Properties predicted by machine learning for possibly hypothetical materials (not simulated directly).

Calculations on the (3-1-24) face of Na2LaSb4O12Cl (space group R-3) with ML-r²SCAN+rVV10 yield an ionization energy of 6.61 eV.